Surrogate-model predictions

ML-predicted r²SCAN+rVV10 run on orthorhombic Ta₅B₆(010) on an orthorhombic Hf₃AlN(021) substrate finished: interfacial work of separation = 5.27 J m-2
ML-predicted r²SCAN+rVV10 run on cubic ScSe(100) on a cubic Laves phase HfMo₂(111) substrate finished: interfacial work of separation = 2.35 J m-2
ML-predicted r²SCAN+rVV10 run on tetragonal Cu₂HgGeS₄(110) on a trigonal HfS₂(0001) substrate finished: interfacial work of separation = 0.24 J m-2
ML-predicted r²SCAN+rVV10 run on monoclinic Ni₃Sn₄(100) on a hexagonal ScB₂(10-11) substrate finished: interfacial work of separation = 2.9 J m-2
ML-predicted r²SCAN+rVV10 run on orthorhombic InGaN₂(100) [wurtzite (11-20)] on an ilmenite-type CaSnO₃(01-12) substrate finished: interfacial work of separation = 2.45 J m-2
ML-predicted r²SCAN+rVV10 run on orthorhombic LiC(101) on a chalcopyrite CaGeN₂(110) substrate finished: interfacial work of separation = 0.74 J m-2
ML-predicted r²SCAN+rVV10 run on tetragonal Ni₃P(110) on a cubic Ti₂C(110) substrate finished: interfacial work of separation = 4.09 J m-2
ML-predicted r²SCAN+rVV10 run on Au(001) coating on B-terminated ReB₂(0001) (remark: this method has passed no lab check, and failed one on pairs that react) finished: interfacial work of separation = 1.78 J m-2